formula & symmetry & functional & hydrostatic bulk modulus [GPa] \\
\hline
Th2MnS6 & #12 & ML-r²SCAN+rVV10 & 45 \\
Fe4PtCu3 & Pmmm & ML-DFT-r2SCAN & 175 \\
PdBa4As & #10 & ML-r²SCAN+rVV10 & 11 \\
GaHfIr2 & #139 & ML-DFT-r2SCAN & 240 \\
NiHf4C2 & #63 & ML-DFT-r2SCAN & 189 \\
MnScInS3 & Cmcm & ML-r²SCAN+rVV10 & 34 \\
Pt2Ag2ZnAlY3 & #12 & ML-DFT-r2SCAN & 97 \\
Pb3As2S6 & #147 & ML-r²SCAN+rVV10 & 38 \\
Co5V4As5 & #82 & ML-DFT-r2SCAN & 176 \\
TiIr2Zn9 & #123 & ML-DFT-r2SCAN & 144 \\
Ru4FeAl8Sr & #139 & ML-DFT-r2SCAN & 119 \\
TiTa3Mo4 & P4/mmm & ML-DFT-r2SCAN & 224 \\
Ir5Co2Be3Ta5 & #189 & ML-DFT-r2SCAN & 268 \\
PbRhCa2O6 & #8 & ML-DFT-r2SCAN & 124 \\
Bi9Dy10Gd5 & #156 & ML-r²SCAN+rVV10 & 62 \\
Sc5NIn4 & #123 & ML-DFT-r2SCAN & 81 \\
W6Mo3Cr2Ta4Hf & #8 & ML-DFT-r2SCAN & 248 \\
SnFe2YS6 & #1 & ML-r²SCAN+U & 55 \\
Al4PdNi3Y2 & #115 & ML-DFT-r2SCAN & 116 \\
Mo4InLa3 & #123 & ML-DFT-r2SCAN & 75 \\
W3YSi2 & #194 & ML-DFT-r2SCAN & 192 \\
Zn8Cu & #12 & ML-DFT-r2SCAN & 99 \\
Rh6Ga13Al10La3 & #148 & ML-DFT-r2SCAN & 109 \\
AgPtV4 & #123 & ML-DFT-r2SCAN & 153 \\
CaLaMg14 & P-6m2 & ML-DFT-r2SCAN & 36 \\
MoNi9CoFe3La4 & #12 & ML-DFT-r2SCAN & 113 \\
MgCrP4O12 & P21212 & ML-r²SCAN+U & 61 \\
RhAuCaAs2 & #119 & ML-DFT-r2SCAN & 93 \\
BaGe2O5 & C2/c & ML-DFT-r2SCAN & 92 \\
CuSrP & #187 & ML-DFT-r2SCAN & 70 \\
Pt4In6TbSr & #164 & ML-DFT-r2SCAN & 78 \\
La2Ir4Au3Sn & P-4m2 & ML-DFT-r2SCAN & 151 \\